Task: estimate the ML-DFT-r2SCAN result for Na6LaFeN5 [P4_2/nmc].
Answer: E(next same-spin CB) − E(lowest CB) 0.0 eV

Task: estimate the ML-DFT-r2SCAN result for BaCaNp2O8 [P2/c].
Answer: E(next same-spin CB) − E(lowest CB) 0.0 eV